Machine-learning estimates, not calculations

4H-SiC, complex of substitutional Al on the Si sublattice and substitutional Ta on the Si sublattice by ML-estimated HSE06 → binding energy of the neutral pair 2.74 eV